Machine-learning estimates, not calculations

{"compound": "C2/m As2Te3(001) on P-3m1 PtS2(0001)", "method": "estimated r2SCAN+rVV10", "work of separation [J/m²]": 0.3}
{"compound": "PtSi (100) [Pnma]/NbGa3 (101) [I4/mmm]", "method": "estimated r2SCAN+rVV10", "work of separation [J/m²]": 3.1}
{"compound": "TiGa3 (101) [I4/mmm]/HfO2 (110) [Pca21]", "method": "estimated r2SCAN+rVV10", "remark": "this method failed a lab check: work of separation", "work of separation [J/m²]": 1.5}
{"compound": "Na2S (110) [Fm-3m]/GaSe (0001) [P63/mmc]", "method": "estimated r2SCAN+rVV10", "work of separation [J/m²]": 0.3}
{"compound": "Si2N2O (110) [Cmc21]/MgTi2O5 (001) [Cmcm]", "method": "estimated r2SCAN+rVV10", "work of separation [J/m²]": 2}
{"compound": "Dy (10-10) [P63/mmc]/Mn3Ga (001) [I4/mmm]", "method": "estimated r2SCAN+rVV10", "work of separation [J/m²]": 2.6}
{"compound": "P63/mmc Co(10-11) on I41/amd Sn(110)", "method": "estimated r2SCAN+rVV10", "work of separation [J/m²]": 2.5}
{"compound": "ZrMo2 (100) [Fd-3m]/IrO2 (100) [P42/mnm]", "method": "estimated r2SCAN+rVV10", "work of separation [J/m²]": 6.1}
{"compound": "CoSi2 (110) [Fm-3m]/Gd3GaO6 (110) [Cmc21]", "method": "estimated r2SCAN+rVV10", "remark": "this method failed a lab check: work of separation", "work of separation [J/m²]": 1.2}
{"compound": "Pmmn TaNi3(010) on Fm-3m LaN(100)", "method": "estimated r2SCAN+rVV10", "remark": "this method failed a lab check: work of separation", "work of separation [J/m²]": 2.5}
{"compound": "CuAu3 (110) [Pm-3m]/Nb3Se4 (10-10) [P63/m]", "method": "estimated r2SCAN+rVV10", "work of separation [J/m²]": 1.5}
{"compound": "TiIr3 (111) [Pm-3m]/Hf2N2S (0001) [P-3m1]", "method": "estimated r2SCAN+rVV10", "remark": "this method failed a lab check: work of separation", "work of separation [J/m²]": 2.7}
{"compound": "AgAlS2 (110) [I-42d]/NdPO4 (010) [P21/c]", "method": "estimated r2SCAN+rVV10", "work of separation [J/m²]": 0.9}
{"compound": "PbO (100) [Pbcm]/Li2CN2 (101) [I4/mmm]", "method": "estimated r2SCAN+rVV10", "work of separation [J/m²]": 0.3}
{"compound": "TiN (100) [Fm-3m]/Pd3Sn (100) [Pm-3m]", "method": "estimated r2SCAN+rVV10", "work of separation [J/m²]": 2.3}
{"compound": "P6/mmm VB2(10-12) on P63/mmc Co(0001)", "method": "estimated r2SCAN+rVV10", "work of separation [J/m²]": 4.2}
{"compound": "Pd2Ge (10-10) [P-62m]/CuBSe2 (101) [I-42d]", "method": "estimated r2SCAN+rVV10", "remark": "this method failed a lab check: work of separation", "work of separation [J/m²]": 1.6}
{"compound": "CuPd (110) coating on SiC (110) (zinc blende structure)", "method": "estimated r2SCAN+rVV10", "remark": "this method failed its lab check", "work of separation [J/m²]": 3.3}
{"compound": "Ag (001) coating on InTaO4 (−111) (wolframite type)", "method": "estimated r2SCAN+rVV10", "remark": "this method failed a lab check: a work of adhesion's change between two substrates", "work of separation [J/m²]": 0.8}
{"compound": "PtAl (110) [P213]/AlTaO4 (010) [Pbcn]", "method": "estimated r2SCAN+rVV10", "remark": "this method failed a lab check: work of separation", "work of separation [J/m²]": 1.9}
{"compound": "KLuS2 (10-14) [R-3m]/PbF2 (110) [Fm-3m]", "method": "estimated r2SCAN+rVV10", "work of separation [J/m²]": 0.8}
{"compound": "Ir (111) coating on V-terminated V3Si (111) (A15 type)", "method": "estimated r2SCAN+rVV10", "remark": "this method has passed no lab check, and failed one on pairs that react", "work of separation [J/m²]": 5.4}
{"compound": "Co2MnSi (110) [Fm-3m]/CuScO2 (11-20) [P63/mmc]", "method": "estimated r2SCAN+rVV10", "remark": "this method failed a lab check: work of separation", "work of separation [J/m²]": 1.5}
{"compound": "Ca (111) coating on N-terminated TaN (10−12) (tungsten carbide structure)", "method": "estimated r2SCAN+rVV10", "remark": "this method has passed no lab check, and failed one on pairs that react", "work of separation [J/m²]": 2.7}